A fitted model's guesses for materials that may not exist

According to ML-HSE06 with spin–orbit coupling, the GaSb–GaAs heterointerface, pseudomorphic on GaAs(001) (remark: this method failed a lab check) has a band offset CBM(second layer) − CBM(first layer) of -0.2 eV.